Q: What does ML-r2SCAN give for tetragonal MgPt4CuIn2 (P-4n2, #118)?
A: The E_coh per atom is 4.74 eV per atom.

Q: What does ML-r2SCAN give for tetragonal In2CuSiPSe5 (I-4, #82)?
A: The r2SCAN band gap before spin-orbit correction is 1.10 eV.